Q: What does ML-r2SCAN+rVV10 give for a-Mo0.12Ge0.21Se0.16S0.51 (remark: a learned potential made the glass)?
A: The Young modulus is 19.9 GPa.

Task: estimate the ML-r2SCAN+rVV10 result for a-Si0.9O0.05H0.05 (ρ = 2.171 g/cm³) (remark: a learned potential made the glass).
Answer: Young modulus 101 GPa

Q: What does ML-r2SCAN+rVV10 give for a-Zn0.83Si0.17O1.17 (remark: a learned potential made the glass)?
A: The Young modulus is 85 GPa.

Task: estimate the ML-r2SCAN+rVV10 result for a-Ge0.24S0.76 (remark: a learned potential made the glass).
Answer: Young modulus 11.6 GPa

Task: estimate the ML-r2SCAN+rVV10 result for a-SiAlOxNy (Si:Al = 53:47, O:N = 74:26) (remark: a learned potential made the glass).
Answer: Young modulus 142 GPa

Q: What does ML-r2SCAN+rVV10 give for Ta0.78Mo0.22 metallic glass (ρ = 2.286 g/cm³) (remark: a learned potential made the glass)?
A: The Young modulus is 156 GPa.

Task: estimate the ML-r2SCAN+rVV10 result for a-Al0.69Mg0.25Si0.06O1.405 (remark: a learned potential made the glass).
Answer: Young modulus 138 GPa

Q: What does ML-r2SCAN+rVV10 give for a-Ga0.17Ge0.29Se0.54 (remark: a learned potential made the glass)?
A: The Young modulus is 32.1 GPa.

Q: What does ML-r2SCAN+rVV10 give for amorphous Si39Al33Ca28 oxide (remark: a learned potential made the glass)?
A: The Young modulus is 81 GPa.

Q: What does ML-DFT (r2SCAN) give for Mo0.61Si0.32B0.07 metallic glass (remark: a learned potential made the glass; the modulus is about 15% above a fully relaxed glass's)?
A: The Young modulus is 209 GPa.

Task: estimate the ML-r2SCAN+rVV10 result for a-ZrLaOxNy (Zr:La = 70:30, O:N = 58:42) (remark: a learned potential made the glass).
Answer: Young modulus 115 GPa

Q: What does ML-r2SCAN+rVV10 give for amorphous Ga14Sn86 (remark: a learned potential made the glass)?
A: The Young modulus is 47.0 GPa.

Task: estimate the ML-r2SCAN+rVV10 result for a-La0.52Si0.37Zr0.11O1.74 (remark: a learned potential made the glass).
Answer: Young modulus 82 GPa

Q: What does ML-r2SCAN+rVV10 give for a-Hf0.4La0.38Si0.14Sr0.08O1.73 (remark: a learned potential made the glass)?
A: The Young modulus is 95 GPa.

Task: estimate the ML-DFT (r2SCAN) result for Ti0.58Cu0.25Zn0.17 metallic glass (remark: a learned potential made the glass; the modulus is about 15% above a fully relaxed glass's).
Answer: Young modulus 96 GPa

Task: estimate the ML-r2SCAN+rVV10 result for a-Zr0.76Ta0.17Si0.07O2.085 (remark: a learned potential made the glass).
Answer: Young modulus 126 GPa